About these data: all values are estimated by a machine-learned model of the named method and are neither calculated nor measured. Some random noise has been added.

If surrogate r2SCAN+rVV10 is used for a film of Nb(110) on Ru-ended RuSi(111) (caesium chloride structure) with 12.8 Cl atoms per square nanometre at the interface (remark: this method has passed no lab check, and failed one on pairs that react), the resulting relaxed separation energy per unit area is 0.6 J/m².
The surrogate r2SCAN prediction for the dopant segregation energy (best interface site relative to the semiconductor interior, negative if the interface is preferred) of P substituting for Si at the Si(111) face beneath a layer of Pb (remark: an idealized interface) is -1.4 eV.
For a system consisting of interstitial Hf at the boundary between Si(001) and a film of amorphous Zr0.7La0.3O1.85 (remark: an idealized interface; a learned potential made the glass), the surrogate r2SCAN interfacial dopant segregation energy is -3.3 eV.
Within surrogate r2SCAN+rVV10, the relaxed work of separation (cost per unit area of detaching the film, with the impurity on the more favourable face) for TiN(001)/WB(112) (α-MoB structure) with an amount of C equivalent to 0.11 ML between film and substrate (remark: this method has passed no lab check, and failed one on pairs that react) comes to 1.9 J/m².
This section concerns the Ga-on-Si substitution at the boundary between SiGe(110) and a film of ScIr2 (remark: an idealized interface), whose interface segregation energy in surrogate r2SCAN is -0.85 eV.
The predicted neutral-state binding energy for a complex of one Mn atom adsorbed on the sheet and one Al atom adsorbed on the sheet at nearest-neighbour separation in monolayer WSe2, using surrogate HSE06, is 2.43 eV.
Modelling an interstitial Na atom at the Ge(110) face beneath a layer of VSi2 (CrSi2 type) (remark: an idealized interface) with surrogate r2SCAN, one finds that the segregation energy (best interface site versus semiconductor bulk, negative values favour pile-up) is about -1.6 eV.
The surrogate r2SCAN value of the relaxed work of separation (impurity left on the energetically preferred surface) for Au(001) on W2C(101) (ζ-Fe2N structure) with a sheet density of 1.3e15 B atoms per cm² between them (remark: not checked against measurements) is 2.0 J/m².
The surrogate r2SCAN data give the work of separation for the TiN(001)/MnP-type NiGe(111) junction incorporating H at 12.3 atoms per nm² (remark: not checked against measurements) as about 0.0 J/m².
